Formula  Space group  Functional  Birefringence in the long-wavelength limit
monoclinic Be4(Bi2S6)3  C2/m, no. 12  ML-r2SCAN+rVV10 shifted to the HSE06 gap  0.32
orthorhombic K3SbSeS3  I2_12_12_1, no. 24  ML-r2SCAN shifted to the HSE06 gap  0.061
trigonal Rb2LiRhCl6  P-3m1, no. 164  ML-r2SCAN+rVV10 shifted to the HSE06 gap  0.0156
orthorhombic CsLi2Te9As7  Pccm, no. 49  ML-r2SCAN shifted to the HSE06 gap+SOC  0.56
triclinic Rb6Fe3Si7Sn  P-1, no. 2  ML-r2SCAN+rVV10 shifted to the HSE06 gap  0.43
triclinic K3Mg12SiAs4P6  P-1, no. 2  ML-r2SCAN+rVV10 shifted to the HSE06 gap  0.095
Na2Bi2O2SeS  P4mm  ML-r2SCAN shifted to the HSE06 gap+SOC  0.55
rhombohedral Ag3WO3F3  R3, no. 146  ML-r2SCAN shifted to the HSE06 gap  0.149